Estimates, from a fitted model

Columns: ML-estimated band gap [eV]; ML-estimated polycrystalline bulk modulus [GPa]; ML-estimated heat conductivity [W/(m K)]; ML-estimated energy of formation [eV/atom]
SnZnNa2S4 [No. 7] = 2.61 30.7 2.07 -1.0
Ba1.9Sr0.1SnTe2S2 [P21/m] = 1.48 28.3 0.68 -1.5
Dy2RbAsS7 = 2.44 33.2 0.91 -1.4
NaDyMo2Se8 = 1.23 33.2 1.27 -0.8
Gd0.23Al0.77H3 = 4.18 31.5 4.64 -0.18
Fe0.69Ni0.31O = 2.46 160 6.5 -1.4
AgBS2 = 3.36 79 1.51 -0.36
CuBa4Rb2F12 = 4.11 44.0 1.33 -3.5